# Learned estimates of DFT results for materials that may not exist (not first-principles results)

We ran ML-r2SCAN+rVV10 on Pt3Sn(111)/monolayer GeS and found that its unrelaxed work of separation is 1.75 J/m².
When Ir(111)/monolayer α-In2Se3 (tetrahedral In down) is calculated with ML-r2SCAN+rVV10, the unrelaxed work of separation is 0.91 J/m².
We ran ML-r2SCAN+rVV10 on TaN(110)/monolayer ZrNCl and found that its unrelaxed work of separation is 1.57 J/m².
We ran ML-r2SCAN+rVV10 on Zr(0001)/monolayer MoSSe (S side down) and found that its unrelaxed work of separation is 3.19 J/m².
We ran ML-r2SCAN+rVV10 on Pt(100)/monolayer SnSe and found that its unrelaxed work of separation is 2.66 J/m².
We ran ML-r2SCAN+rVV10 on NiAl(110)/monolayer WSSe (Se side down) and found that its unrelaxed work of separation is 0.45 J/m².
When CoSi2(111)/monolayer phosphorene is calculated with ML-r2SCAN+rVV10, the unrelaxed work of separation is 1.28 J/m².
We ran ML-r2SCAN+rVV10 on Pd(111)/monolayer Sb2Te3 and found that its unrelaxed work of separation is 1.89 J/m².
When Ta2Se/monolayer MoSe2 is calculated with ML-r2SCAN+rVV10, the unrelaxed work of separation is 0.35 J/m².
We ran ML-r2SCAN+rVV10 on monolayer GaS on Bi(0001) and found that its unrelaxed work of separation is 0.21 J/m².
We ran ML-r2SCAN+rVV10 on RhTe2/monolayer phosphorene and found that its unrelaxed work of separation is 0.34 J/m².
When monolayer WSSe (Se side down) on Ag(111) is calculated with ML-r2SCAN+rVV10, the unrelaxed work of separation is 0.61 J/m².
When Rh(110)/monolayer MoS2 is calculated with ML-r2SCAN+rVV10, the unrelaxed work of separation is 1.90 J/m².
We ran ML-r2SCAN+rVV10 on monolayer MoSe2 on Bi(01-12) and found that its unrelaxed work of separation is 0.36 J/m².
When monolayer MoTe2 on Al(110) is calculated with ML-r2SCAN+rVV10, the unrelaxed work of separation is 0.58 J/m².
When Os(0001)/monolayer ZrS3 is calculated with ML-r2SCAN+rVV10, the unrelaxed work of separation is 2.80 J/m².
When Zn(10-10)/monolayer PbI2 is calculated with ML-r2SCAN+rVV10, the unrelaxed work of separation is 0.25 J/m².
When monolayer Sb2Te3 on Pb(100) is calculated with ML-r2SCAN+rVV10, the unrelaxed work of separation is 0.40 J/m².
When Ti3C2Cl2/monolayer α-In2Se3 (octahedral In down) is calculated with ML-r2SCAN+rVV10, the unrelaxed work of separation is 0.25 J/m².
We ran ML-r2SCAN+rVV10 on AuIn2(111)/monolayer SnS and found that its unrelaxed work of separation is 0.59 J/m².
When HfN(100)/monolayer WSi2N4 is calculated with ML-r2SCAN+rVV10, the unrelaxed work of separation is 0.70 J/m².
We ran ML-r2SCAN+rVV10 on Cu3Au(111)/monolayer MoS2 and found that its unrelaxed work of separation is 0.84 J/m².
We ran ML-r2SCAN+rVV10 on NbN(100)/monolayer HfS2 and found that its unrelaxed work of separation is 1.54 J/m².
When Al(111)/monolayer SnSe2 is calculated with ML-r2SCAN+rVV10, the unrelaxed work of separation is 4.88 J/m².
When Ru(10-11)/monolayer BiOBr is calculated with ML-r2SCAN+rVV10, the unrelaxed work of separation is 0.65 J/m².
When monolayer SnO on Rh(111) is calculated with ML-r2SCAN+rVV10, the unrelaxed work of separation is 2.33 J/m².
We ran ML-r2SCAN+rVV10 on WSi2(110)/monolayer TiS3 and found that its unrelaxed work of separation is 1.90 J/m².
When ZrC(100)/monolayer ZrNCl is calculated with ML-r2SCAN+rVV10, the unrelaxed work of separation is 0.52 J/m².
We ran ML-r2SCAN+rVV10 on monolayer Bi2Se3 on Tl(0001) and found that its unrelaxed work of separation is 0.52 J/m².
We ran ML-r2SCAN+rVV10 on monolayer WSi2N4 on Td-MoTe2 and found that its unrelaxed work of separation is 0.27 J/m².
We ran ML-r2SCAN+rVV10 on Mg(10-10)/monolayer ZrSe2 and found that its unrelaxed work of separation is 0.80 J/m².
When ZrSiS/monolayer HfSe2 is calculated with ML-r2SCAN+rVV10, the unrelaxed work of separation is 0.27 J/m².